Neither calculated nor measured, every value below is a machine-learned model's estimate of what the named method would find. Some random noise has been added.

Within the estimated HSE06 approximation, the neutral-pair binding energy for the nearest-neighbour pair of the Pd_Si substitutional defect and one N atom in an interstitial position in SiGe (F-43m) takes the value about 1.3 eV.
Entry for the Ag_i defect trapped by a vacancy whose nearest neighbours include two As in Ge (Fd-3m) (remark: all defects neutral): estimated HSE06 interstitial trapping energy = 3.3 eV.
The estimated HSE06 complex binding energy (sum of the two neutral formation energies minus that of the neutral pair) for Ge (Fd-3m) with Au substituting for Ge sitting right next to the Ag interstitial is 1.0 eV.
Next is SiGe with an interstitial vanadium atom sitting right next to Co on the Si sublattice, where estimated HSE06 puts the defect-pair binding energy (all species neutral, positive for attraction) at 2.41 eV.
For the interstitial trapping energy (energy before capture minus energy after, neutral charge states throughout) for the In3V complex in silicon after capturing an extra Cr atom between lattice sites, the estimated HSE06 value is 1.8 eV.
For one Zr atom in place of a host Ge atom paired with Te occupying one Ge site at nearest-neighbour distance in germanium, the defect binding energy (pair and separate parts all uncharged, positive means bound) expected from estimated HSE06 is 1.77 eV.
